Estimates for ideal, clean interfaces

We ran ML-estimated r2SCAN+rVV10 on InP(110) grown on CaZrO$_{3}$(010) and found that its work of separation is 0.61 J/m².

We ran ML-estimated r2SCAN+rVV10 on Fm-3m RbH(110) on Ama2 Sr2SnS4(010) and found that its work of separation is 0.7 J/m².

When HfC(100) grown on CaSc$_{2}$O$_{4}$(001) is calculated with ML-estimated r2SCAN+rVV10 (remark: this method failed a lab check: work of separation), the work of separation is 1.71 J/m².

We ran ML-estimated r2SCAN+rVV10 on CuPd(110) on Li3PO4(110) (lithiophosphate structure) (remark: this method failed a lab check: a work of adhesion's change between two substrates) and found that its work of separation is 0.61 J/m².